# Learned estimates of DFT results for materials that may not exist (not first-principles results)

Calculations on the crystalline NbIr/a-Al$_2$O$_3$ interface with ML-r2SCAN meta-GGA (remark: a learned potential made the glass; this method failed a lab check) yield an effective work function of 4.4 eV.

Calculations on the BeTa/a-HfO$_2$ interface with ML-r2SCAN meta-GGA (remark: a learned potential made the glass; this method failed a lab check) yield an effective work function of 3.7 eV.

With ML-r2SCAN meta-GGA, we obtain for the crystalline NbTaN$_2$/a-ZrO$_2$ interface, with 2 O/nm² at the interface (remark: a learned potential made the glass; this method failed a lab check) an effective work function of 4.0 eV.

Calculations on Bi3Zr on amorphous HfO2 with ML-r2SCAN meta-GGA (remark: a learned potential made the glass; this method failed a lab check) yield an effective work function of 3.9 eV.

With ML-r2SCAN meta-GGA, we obtain for Si3In on amorphous SiO2 (remark: a learned potential made the glass; this method failed a lab check) an effective work function of 4.1 eV.

Calculations on crystalline Ir3Ni on amorphous ZrO2 with 4.5 O/nm² between them with ML-r2SCAN meta-GGA (remark: a learned potential made the glass; this method failed a lab check) yield an effective work function of 5.4 eV.

With ML-r2SCAN meta-GGA, we obtain for the Sc$_3$Ir/a-ZrO$_2$ interface (remark: a learned potential made the glass; this method failed a lab check) an effective work function of 3.6 eV.

Calculations on Hf3In on amorphous HfO2 with 4.5 O/nm² between them with ML-r2SCAN meta-GGA (remark: a learned potential made the glass; this method failed a lab check) yield an effective work function of 3.6 eV.

With ML-r2SCAN meta-GGA, we obtain for GaOs on amorphous HfO2 with 4.5 O/nm² between them (remark: a learned potential made the glass; this method failed a lab check) an effective work function of 4.6 eV.

With ML-r2SCAN meta-GGA, we obtain for the Pd$_3$Y/a-Al$_2$O$_3$ interface (remark: a learned potential made the glass; this method failed a lab check) an effective work function of 4.4 eV.

Calculations on the crystalline Sb/a-Al$_2$O$_3$ interface, with 4.5 O/nm² at the interface with ML-r2SCAN meta-GGA (remark: a learned potential made the glass; this method failed a lab check) yield an effective work function of 5.1 eV.

With ML-r2SCAN meta-GGA, we obtain for Ba3Hf on amorphous ZrO2 (remark: a learned potential made the glass; this method failed a lab check) an effective work function of 3.5 eV.

With ML-r2SCAN meta-GGA, we obtain for the Be$_3$Ir/a-Al$_2$O$_3$ interface, with 2 O/nm² at the interface (remark: a learned potential made the glass; this method failed a lab check) an effective work function of 3.9 eV.

With ML-r2SCAN meta-GGA, we obtain for the crystalline CuW/a-Al$_2$O$_3$ interface, with 2 O/nm² at the interface (remark: a learned potential made the glass; this method failed a lab check) an effective work function of 4.4 eV.

With ML-r2SCAN meta-GGA, we obtain for Tl3Rh on amorphous Al2O3 (remark: a learned potential made the glass; this method failed a lab check) an effective work function of 3.8 eV.

With ML-r2SCAN meta-GGA, we obtain for the Ga$_3$Cu/a-HfO$_2$ interface (remark: a learned potential made the glass; this method failed a lab check) an effective work function of 3.9 eV.

Calculations on HfCr on amorphous Al2O3 with ML-r2SCAN meta-GGA (remark: a learned potential made the glass; this method failed a lab check) yield an effective work function of 3.6 eV.

With ML-r2SCAN meta-GGA, we obtain for the VTa/a-ZrO$_2$ interface (remark: a learned potential made the glass; this method failed a lab check) an effective work function of 3.9 eV.

Calculations on the BaCr/a-HfO$_2$ interface, with 4.5 O/nm² at the interface with ML-r2SCAN meta-GGA (remark: a learned potential made the glass; this method failed a lab check) yield an effective work function of 3.3 eV.

With ML-r2SCAN meta-GGA, we obtain for the Ba$_3$Au/a-Al$_2$O$_3$ interface (remark: a learned potential made the glass; this method failed a lab check) an effective work function of 3.3 eV.

With ML-r2SCAN meta-GGA, we obtain for the W$_3$Pd/a-HfO$_2$ interface, with 7 O/nm² at the interface (remark: a learned potential made the glass; this method failed a lab check) an effective work function of 4.8 eV.

With ML-r2SCAN meta-GGA, we obtain for the largely disordered Al$_3$Ir/a-HfSiO$_4$ interface, with 7 O/nm² at the interface (remark: a learned potential made the glass; this method failed a lab check) an effective work function of 3.8 eV.

With ML-r2SCAN meta-GGA, we obtain for Pt3Lu on amorphous Al2O3 (remark: a learned potential made the glass; this method failed a lab check) an effective work function of 4.7 eV.

With ML-r2SCAN meta-GGA, we obtain for the crystalline WZr/a-SiO$_2$ interface (remark: a learned potential made the glass; this method failed a lab check) an effective work function of 3.7 eV.

Calculations on the crystalline AgNi/a-Al$_2$O$_3$ interface with ML-r2SCAN meta-GGA (remark: a learned potential made the glass; this method failed a lab check) yield an effective work function of 4.5 eV.

Calculations on the Au$_3$Mo/a-Al$_2$O$_3$ interface with ML-r2SCAN meta-GGA (remark: a learned potential made the glass; this method failed a lab check) yield an effective work function of 4.7 eV.

With ML-r2SCAN meta-GGA, we obtain for the Nb$_3$Y/a-ZrO$_2$ interface (remark: a learned potential made the glass; this method failed a lab check) an effective work function of 3.6 eV.

Calculations on crystalline W3Pt on amorphous SiO2 with ML-r2SCAN meta-GGA (remark: a learned potential made the glass; this method failed a lab check) yield an effective work function of 4.5 eV.

With ML-r2SCAN meta-GGA, we obtain for AgW on amorphous HfO2 with 2 O/nm² between them (remark: a learned potential made the glass; this method failed a lab check) an effective work function of 4.3 eV.

With ML-r2SCAN meta-GGA, we obtain for the Mg$_3$Al/a-Al$_2$O$_3$ interface (remark: a learned potential made the glass; this method failed a lab check) an effective work function of 3.4 eV.

Calculations on the Rh$_3$Sc/a-ZrO$_2$ interface with ML-r2SCAN meta-GGA (remark: a learned potential made the glass; this method failed a lab check) yield an effective work function of 4.2 eV.

Calculations on the AuRe/a-HfO$_2$ interface with ML-r2SCAN meta-GGA (remark: a learned potential made the glass; this method failed a lab check) yield an effective work function of 4.5 eV.